Formula  Space group  Theory  Result
Nb$_{3}$N$_{2}$P  No. 194  ML-r2SCAN meta-GGA  cohesive energy per atom 6.5 eV per atom
IrMoNi6  Pmm2  ML-r2SCAN meta-GGA  lowest volume plasmon energy E$_{p}$ 14 eV